Predictions of a model fitted to DFT for real and hypothetical materials (not first-principles results)

1. BaMo6Se8 Chevrel phase: ML-r2SCAN+rVV10 interband ε2 (0.75 eV) 6
2. monoclinic Ba2Nb2C3 (C2/m): ML-r²SCAN interband ε2 (0.75 eV) 23
3. tetragonal Fe3Co10Ni5Bi2 (P4/mmm): ML-r²SCAN interband ε2 (0.75 eV) 50
4. Mg3Pt (P63/mmc): ML-r²SCAN interband ε2 (0.75 eV) 38
5. tetragonal Sr2PdSi2 (P4mm): ML-r²SCAN interband ε2 (0.75 eV) 20
6. triclinic DyMg2Al2 (P1): ML-r²SCAN interband ε2 (0.75 eV) 52
7. rhombohedral Co3AuIr6 (R3m): ML-r²SCAN interband ε2 (0.75 eV) 105
8. tetragonal Co3ZnGa2 (P4/mmm): ML-r²SCAN interband ε2 (0.75 eV) 29
9. LaHf3Sn (P21212): ML-r²SCAN interband ε2 (0.75 eV) 48
10. NbHfCrRu (P4mm): ML-r²SCAN interband ε2 (0.75 eV) 34
11. hexagonal Ti6BO2 (P-62m): ML-r²SCAN interband ε2 (0.75 eV) 43
12. Nb2V2TcIr12 (P-6m2): ML-r²SCAN interband ε2 (0.75 eV) 45
13. La2RuGe3 (Fmmm): ML-r²SCAN interband ε2 (0.75 eV) 33
14. SrZr2WCu2Al3 (Amm2): ML-r²SCAN interband ε2 (0.75 eV) 42
15. NbPdPt2 (Pmmn): ML-r²SCAN interband ε2 (0.75 eV) 30
16. tetragonal Y4AuGa3 (P4/mmm): ML-r²SCAN interband ε2 (0.75 eV) 31